Surrogate-model predictions for materials that may not exist:

Calculations on Li28Eu3Zr7Ti14S4 (I-4m2) with ML-DFT-r2SCAN yield a worst-axis ρ0λ of 121 ×10⁻¹⁶ Ω m².

With ML-r2SCAN+SOC, we obtain for Rb2CuPt2Se4 (Fmmm) a linear-in-k valence-band spin-splitting parameter of 0.000 eV Å.